Machine-learning estimates, not calculations

4H-silicon carbide (P6_3mc), chlorine–vacancy complex (Cl_Si–V_Si) by ML-predicted HSE06 → binding energy (positive if they attract) (between neutral defects) 3.28 eV
zircon-type ZrSiO4, aluminum–germanium complex (Al_Si–Ge_Zr) by surrogate HSE06 → binding energy (positive if they attract) (Al_Si(-1) + Ge_Zr(-2) → Al_Si–Ge_Zr(-3)) -0.43 eV
wurtzite AlN (P63mc), As on N's site next to In on Al's site by estimated HSE06 → binding energy (positive if they attract) (between neutral defects) -0.07 eV
c-silicon, iron–iron complex (Fe_i–Fe_i) by ML-HSE06 → binding energy (positive if they attract) (between neutral defects) 0.35 eV
cubic gallium arsenide, tungsten–hydrogen complex (W_Ga–H_i) by ML-HSE06 → binding energy (positive if they attract) (between neutral defects) 1.7 eV
corundum (alumina), carbon–lithium complex (C_Al–Li_i) by ML-estimated HSE06 → binding energy (positive if they attract) (C_Al(-3) + Li_i(0) → C_Al–Li_i(-3)) 4 eV
wurtzite zinc oxide, calcium–rhenium complex (Ca_Zn–Re_Zn) by ML-predicted HSE06 → binding energy (positive if they attract) (between neutral defects) 0.1 eV
α-quartz SiO2 (P3221), C on Si's site next to Te on O's site by surrogate HSE06 → binding energy (positive if they attract) (Fermi level at the conduction band's bottom) 2.62 eV
monoclinic zirconia, chlorine–hydrogen complex (Cl_i–H_i) by ML-predicted HSE06 → binding energy (positive if they attract) (Cl_i(-1) + H_i(+1) → Cl_i–H_i(0)) 0.77 eV
hafnon (hafnium silicate), cadmium–gallium complex (Cd_Si–Ga_Si) by ML-HSE06 → binding energy (positive if they attract) (between neutral defects) 0.56 eV
rhombohedral perovskite lanthanum aluminate, cadmium–silicon complex (Cd_Al–Si_La) by ML-predicted HSE06 → binding energy (positive if they attract) (between neutral defects) 4.75 eV
β-gallium oxide, scandium–tin complex (Sc_Ga–Sn_Ga) by ML-predicted HSE06 → binding energy (positive if they attract) (Sc_Ga(0) + Sn_Ga(+1) → Sc_Ga–Sn_Ga(+1)) 0 eV
beta-silicon nitride, lanthanum–zirconium complex (La_Si–Zr_Si) by estimated HSE06 → binding energy (positive if they attract) (La_Si(+1) + Zr_Si(0) → La_Si–Zr_Si(+1)) 0.51 eV
A-type lanthanum oxide, iron–scandium complex (Fe_La–Sc_La) by surrogate HSE06 → binding energy (positive if they attract) (Fe_La(-3) + Sc_La(0) → Fe_La–Sc_La(-3)) 0.23 eV
baddeleyite-type hafnium oxide, iron–oxygen complex (Fe_Hf–O_i) by ML-HSE06 → binding energy (positive if they attract) (Fe_Hf(-2) + O_i(-2) → Fe_Hf–O_i(-4)) -0.48 eV
HZO (HfZrO4) (Pc), yttrium–fluorine complex (Y_Zr–F_i), an ordered alloy by ML-predicted HSE06 → binding energy (positive if they attract) (Y_Zr(-1) + F_i(0) → Y_Zr–F_i(-1)) 0.36 eV